bilayer SnH; ML-r2SCAN+rVV10 (remark: this method failed a lab check); work of separation 0.279 J/m²
FeC$_2$N$_2$Te$_2$ bilayer; ML-r2SCAN+rVV10 (remark: this method failed a lab check); work of separation 0.250 J/m²
Bi$_2$SeS$_2$ bilayer; ML-r2SCAN+rVV10 (remark: this method failed a lab check); work of separation 0.273 J/m²
bilayer WCu2Se4; ML-r2SCAN+rVV10 (remark: this method failed a lab check); work of separation 0.311 J/m²
TaSe$_2$Cl$_2$ bilayer; ML-r2SCAN+rVV10 (remark: this method failed a lab check); work of separation 0.234 J/m²
bilayer SbBr3; ML-r2SCAN+rVV10 (remark: this method failed a lab check); work of separation 0.188 J/m²
2L black S; ML-r2SCAN+rVV10 (remark: this method failed a lab check); work of separation 0.266 J/m²
Mg$_2$Al$_2$Te$_5$ bilayer; ML-r2SCAN+rVV10 (remark: this method failed a lab check); work of separation 0.227 J/m²
NbTe$_2$Br$_2$ bilayer; ML-r2SCAN+rVV10 (remark: this method failed a lab check); work of separation 0.239 J/m²
SnCPH$_3$O$_3$ bilayer; ML-r2SCAN+rVV10 (remark: this method failed a lab check); work of separation 0.205 J/m²
bilayer PdPTe; ML-r2SCAN+rVV10 (remark: this method failed a lab check); work of separation 0.450 J/m²
bilayer Mg2Ga2Se5; ML-r2SCAN+rVV10 (remark: this method failed a lab check); work of separation 0.250 J/m²